# Neural-network predictions (not simulated directly)

compound & space group & case & functional & remark & result \\
\hline
amorphous SiO2/HfO2 with a mixed-oxide dipole layer (50% P, 50% Sc) & - & - & ML-r2SCAN & a learned potential made the glass; this method failed a lab check; the HfO2 is largely crystalline & threshold shift -0.279 V \\
Fm-3m CaS(100) on Fm-3m KBr(100) & - & - & ML-r²SCAN+rVV10 with HSE06 band edges & - & valence offset (film less substrate) 1.66 eV \\
melt-quenched amorphous Bi31Zr10Sb18Se41 & - & - & ML-r2SCAN & a learned potential made the glass & static dielectric constant 33.2 \\
amorphous As51Se36S13 & - & - & ML-r²SCAN+D3 & a learned potential made the glass & formation energy -0.01 eV/atom \\
Sr0.5Pb0.5TiO3/SrSnO3 on SrTiO3(001) & - & - & an ML model of a dielectric-dependent hybrid + spin-orbit coupling & this method failed a lab check & hole barrier from the first layer into the second 1.87 eV \\
ordered Sn0.75Ge0.25O2 & Immm, orthorhombic & substitutional C impurity at the Ge site & ML-DD-RSH-CAM & further charges may be stable & transition level above valence band (+1/0) 1.55 eV \\
Cu3Au(111) on NaTaO3(010) (orthorhombic perovskite structure) & - & - & ML-r²SCAN+rVV10 with HSE06 band edges & - & electron barrier 0.69 eV \\
GaAs (110) with a RhO2 overlayer & - & - & ML-r²SCAN with HSE06 band edges & this method failed a lab check & electron barrier 0.94 eV \\